compound & space group & case & functional & remark & result \\
\hline
KHgPS4 & P21/c, no. 14 & S self-interstitial, in the growth that favours it most & ML-r²SCAN with HSE06 band edges & further charges may be stable & formation energy with Fermi level in mid gap 0.8 eV \\
CdIn4As4Te & R3m, no. 160 & As-on-Te antisite, in the growth that favours it most & ML-r²SCAN+rVV10 with HSE06 band edges & further charges may be stable & formation energy with Fermi level in mid gap 0.3 eV \\
P2TeS2 & R3m, no. 160 & vacant P site, in the growth that favours it most & ML-r²SCAN+rVV10 with HSE06 band edges & further charges may be stable & formation energy with Fermi level in mid gap 0.2 eV \\
La3Ga5O12 (lanthanum gallium garnet) & Ia-3d, no. 230 & Se in an interstitial position & an ML model of the study of a defect (r²SCAN, against HSE06's band edges) & further charges may be stable & defect's formation energy in mid-gap, under the growth that favours it 5.2 eV \\
CuHg2AlSe4 & I-4, no. 82 & H in an interstitial position & an ML model of the study of a defect (r²SCAN, against HSE06's band edges) & further charges may be stable & defect's formation energy in mid-gap, under the growth that favours it 1.1 eV \\
Aurivillius-phase calcium bismuth tantalate & Cmc21, no. 36 & Ga in an interstitial position, in the growth that favours it most & ML-r²SCAN with HSE06 band edges & further charges may be stable & formation energy with Fermi level in mid gap 1.0 eV \\
CaMn2Bi2 & P-3m1, no. 164 & vacant Ca site, in the growth that favours it most & ML-r²SCAN with HSE06 band edges & further charges may be stable & formation energy with Fermi level in mid gap 0.1 eV \\
NaCr2AmO8 & I-4m2, no. 119 & Ga atom occupying a Na lattice site & an ML model of the study of a defect (r²SCAN, against HSE06's band edges) & further charges may be stable & defect's formation energy in mid-gap, under the growth that favours it 1.1 eV \\